{"compound": "non-crystalline Co-Si (12 at.% Si, balance Co)", "method": "ML-r²SCAN+rVV10", "remark": "a learned potential made the glass", "density (d) [g/cc]": 8.4}
{"compound": "Zn(OH)Cl", "space_group": "P-3m1", "method": "ML-r²SCAN+rVV10", "ΔH_f [eV per atom]": -1.3}
{"compound": "orthorhombic MgInGaS4", "space_group": "Imma", "system": "300 K", "method": "ML-r²SCAN+rVV10", "isotopically pure κ_ph [W m-1 K-1]": 7}
{"compound": "Rh4ZnAl5", "space_group": "P4/mmm", "system": "(103) surface", "method": "ML-r²SCAN", "vacuum work function [eV]": 4.7}